These calculated values have been blurred a little, so none is exact

According to approximate HSE06, Ga on Al's site next to Y on Al's site in alpha-Al2O3 (R-3c) has a transition level above valence band (+1/0) of 0.71 eV.
According to approximate HSE06, B$_\text{C}$ in 4H-silicon carbide (P6$_{3}$mc) has a transition level above valence band (0/-1) of 0.63 eV.
At the approximate HSE06 level, a nearest-neighbor Cl$_\text{O}$–Si$_\text{Zr}$ pair in monoclinic zirconia (P2$_{1}$/c) shows a transition level above valence band (+1/-1) of 4.95 eV.
At the approximate HSE06 level, a nearest-neighbor W$_\text{Hf}$–Y$_\text{Hf}$ pair in HfZrO$_{4}$ (HZO) (Pc) (ordered arrangement of the alloy atoms) (remark: some electrons of W_Hf–Y_Hf(-4) may be the host's own) shows a transition level above valence band (-2/-4) of 4.85 eV.
At the approximate HSE06 level, a nearest-neighbor Sr$_\text{Hf}$–Ti$_\text{Hf}$ pair in HfO$_{2}$ (hafnium oxide) (Pca2$_{1}$) (remark: the host may rearrange around Sr_Hf–Ti_Hf(+2); the host may rearrange around Sr_Hf–Ti_Hf(+1)) shows a transition level above valence band (+2/+1) of 0.24 eV.
At the approximate HSE06 level, a nearest-neighbor Mg$_\text{Al}$–Zr$_\text{Al}$ pair in wurtzite aluminum nitride shows a transition level above valence band (+1/0) of 0.4 eV.
At the approximate HSE06 level, a nearest-neighbor W$_\text{In}$–V$_\text{Zn}$ pair in InGaZnO$_{4}$ (IGZO) (P2/m) (ordered arrangement of the alloy atoms) shows a transition level above valence band (+2/+1) of 0.35 eV.
At the approximate HSE06 level, Be on Ga's site next to a vacancy of Ga in wurtzite GaN (P63mc) (remark: Be_Ga–v_Ga(+2) can rearrange into a lower defect; the host may rearrange around Be_Ga–v_Ga(+2); Be_Ga–v_Ga(+1) can rearrange into a lower defect; the host may rearrange around Be_Ga–v_Ga(+1); Be_Ga–v_Ga can rearrange into a lower defect) shows a transition level above valence band (+2/+1) of 0.22 eV.
According to approximate HSE06, a nearest-neighbor N$_\text{O}$–Ga$_\text{i}$ pair in beta-gallium oxide (C2/m) (remark: N_O–Ga_i(+4) may not be converged) has a transition level above valence band (+4/+2) of 0.4 eV.
At the approximate HSE06 level, a nearest-neighbor C$_\text{O}$–Si$_\text{In}$ pair in bixbyite indium oxide (remark: the host may rearrange around C_O–Si_In(+7); C_O–Si_In(+7) may not be converged; C_O–Si_In(+5) has rearranged away from the named sites; C_O–Si_In(+5) may not be converged) shows a transition level above valence band (+7/+5) of 0.69 eV.
At the approximate HSE06 level, a nearest-neighbor V$_\text{Ca}$–F$_\text{i}$ pair in CaF$_{2}$ (calcium fluoride) (Fm$\bar{3}$m) shows a transition level above valence band (-1/-2) of 2.72 eV.